Rough figures, taken from calculations and perturbed at random

approximate HSE06 gives Si on Hf's site next to Si on Hf's site in monoclinic HfO2 in P21/c a (0/−2) CTL above the VBM of 4.71 eV. approximate HSE06 predicts that the Al-B pair (Al_Si–B_C) in 4H-silicon carbide in P63mc has a (+4/0) CTL above the VBM of -0.19 eV.